These calculated values have been blurred a little, so none is exact

{"formula": "monoclinic zirconia", "sg": "P2₁/c", "case": "Cl at the O position complexed with Sr at the Zr position", "xc": "approximate HSE06", "remark": "Cl_O–Sr_Zr(+1) has rearranged away from the named sites; the host may rearrange around Cl_O–Sr_Zr(+1)", "(+1/-1) CTL above the VBM [eV]": 0.87}
{"formula": "4H-silicon carbide", "sg": "P6₃mc", "case": "As at the Si position complexed with As at the Si position", "xc": "approximate HSE06", "remark": "a level of As_Si–As_Si(0) may be missing", "E_bind for neutral pair from neutral constituents (> 0 is attractive) [eV]": -0.42}
{"formula": "alpha-quartz germanium dioxide", "sg": "P3₁21", "case": "Hf at the Ge position complexed with N at the O position", "xc": "approximate HSE06", "E_bind for (Hf_Ge-N_O)× formed from Hf_Ge× + N_O× (> 0 is attractive) [eV]": -0.82}
{"formula": "β-Ga2O3", "sg": "C2/m", "case": "In on Ga's site next to N on O's site", "xc": "approximate HSE06", "E_bind for (In_Ga-N_O)′ formed from In_Ga× + N_O′ (> 0 is attractive) [eV]": 0.12}